Approximate values: calculated results with some random noise added.

The value we adopt for the approximate r2SCAN meta-GGA migration energy along [0 0 1] of interstitial Al (Al_i) diffusion in Si2N2O (disilicon dinitride oxide) (#36, orthorhombic, +1 charge state) is 1.18 eV.
The entry for substitutional Sb on Ge or Si sites at the Ge/Si(001) interface (1.69×10¹⁴/cm²) records the approximate HSE06 hybrid DFT segregation energy relative to bulk silicon as about 0.01 eV.
Result for Te(10-10) on Sr2GeSe4(100), approximate r2SCAN+rVV10 level, work of separation (WoS): about 0.7 J m-2.
The value we adopt for the approximate r2SCAN meta-GGA transition level ε(+/2-) measured from the VBM of Si substituting for Ga next to a Ga-site vacancy in monoclinic gallium sesquioxide (remark: the host may rearrange around Si_Ga–v_Ga(+1); Si_Ga–v_Ga can rearrange into a lower defect) is about 1.04 eV.
